At the ML-r2SCAN level, trigonal Y₂Pd₄InSn (space group P3̄m1) shows a cell volume per atom of 20.1 Å^3/atom. According to ML-r2SCAN, Zn7HgTe16 (space group C222) has a cell volume per atom of 31.0 Å^3/atom. According to ML-r2SCAN+U, monoclinic Ag₃NiNbO₅ (space group P2/c) has a cell volume per atom of 13.1 Å^3/atom. According to ML-r2SCAN, orthorhombic Sr₆Zn₂FeAg₉ (space group Cmme) has a cell volume per atom of 25.4 Å^3/atom. At the ML-r2SCAN level, Co3Re6Ir2Os4W (space group R3) shows a cell volume per atom of 13.9 Å^3/atom. According to ML-r2SCAN, orthorhombic TiTa₃N₆ (space group Cmm2) has a cell volume per atom of 11.2 Å^3/atom. According to ML-r2SCAN+rVV10, triclinic C₈H₁₂FN₇S₃ (space group P1̄) has a cell volume per atom of 10.3 Å^3/atom. According to ML-HSE06, cubic CsRb₃Li₂Cr₂Br₁₂ (space group Fm3̄m) has a cell volume per atom of 31.5 Å^3/atom. At the ML-r2SCAN+rVV10 level, tetragonal Pd₂In₂Se₅ (space group P4₁22) shows a cell volume per atom of 23.7 Å^3/atom. At the ML-r2SCAN level, tetragonal HfCo₄Zn₅ (space group P4/mmm) shows a cell volume per atom of 13.2 Å^3/atom. According to ML-r2SCAN, Ca6Sn2Pt3Au3 (space group C2/m) has a cell volume per atom of 24.1 Å^3/atom. At the ML-r2SCAN level, Ge2Sb2N (space group R-3m) shows a cell volume per atom of 24.1 Å^3/atom. At the ML-r2SCAN+rVV10 level, tetragonal Li₄Ag₂BiSb (space group P4̄m2) shows a cell volume per atom of 18.8 Å^3/atom. According to ML-r2SCAN+rVV10, tetragonal TiSnO₄(PbO₂) (space group I4/m) has a cell volume per atom of 12.5 Å^3/atom. According to ML-r2SCAN, monoclinic Mn₇Cr₇TeS₃₀ (space group P2₁) has a cell volume per atom of 19.0 Å^3/atom. According to ML-HSE06, CuCd2ZnTe4 (space group I-42m) has a cell volume per atom of 31.0 Å^3/atom. At the ML-r2SCAN level, tetragonal Cs₂POF₅ (space group I4mm) shows a cell volume per atom of 19.2 Å^3/atom. At the ML-r2SCAN level, InBiF4 (space group Cmcm) shows a cell volume per atom of 19.0 Å^3/atom. At the ML-r2SCAN level, tetragonal Ac₄ZrS₅ (space group I4/m) shows a cell volume per atom of 26.6 Å^3/atom. At the ML-r2SCAN+rVV10 level, hexagonal Cs₂Sc₂PaTe₆ (space group P6₃mc) shows a cell volume per atom of 38.0 Å^3/atom. At the ML-r2SCAN+rVV10 level, rhombohedral Te₆AsPd₂ (space group R3) shows a cell volume per atom of 26.2 Å^3/atom. At the ML-r2SCAN+U+rVV10 level, monoclinic Ba₂WCl₆ (space group P2₁/c) shows a cell volume per atom of 27.7 Å^3/atom. At the ML-r2SCAN level, monoclinic K₃GaF₆ (space group P2₁/c) shows a cell volume per atom of 15.9 Å^3/atom. According to ML-r2SCAN+U, triclinic Li₉Mn₁₀O₂₀ (space group P1̄) has a cell volume per atom of 9.38 Å^3/atom. At the ML-r2SCAN level, tetragonal Ba₁₁Ru₄O₂₄ (space group I4₁/a) shows a cell volume per atom of 16.0 Å^3/atom. At the ML-r2SCAN level, monoclinic Sc₄BiPSe₂ (space group P2/m) shows a cell volume per atom of 21.7 Å^3/atom. According to ML-r2SCAN, Co3CuIn (space group Pnma) has a cell volume per atom of 13.1 Å^3/atom. According to ML-r2SCAN, orthorhombic Sr₂TcRhCr₄ (space group Amm2) has a cell volume per atom of 21.4 Å^3/atom. At the ML-r2SCAN+rVV10 level, orthorhombic CsGa₅S₈ (space group Cmc2₁) shows a cell volume per atom of 23.8 Å^3/atom. At the ML-r2SCAN level, monoclinic Na₃Li₂PdS₆ (space group C2/m) shows a cell volume per atom of 18.5 Å^3/atom. At the ML-r2SCAN level, KCaGaO3 (space group Cc) shows a cell volume per atom of 15.5 Å^3/atom. At the ML-r2SCAN+rVV10 level, hexagonal RbMgF₃ (space group P6₃/mmc) shows a cell volume per atom of 13.7 Å^3/atom.